Rough figures, taken from calculations and perturbed at random

compound	symmetry	case	method	result
β-Si3N4	No. 176	S hopping between interstitial positions, 2- charge state	approximate r²SCAN	migration energy (Em) parallel to [0 0 1] 0.43 eV
zincblende GaP	No. 216	diffusion of the S_P-V_P complex, 2- charge state	approximate HSE06	migration energy (Em) for three-dimensional transport 2.57 eV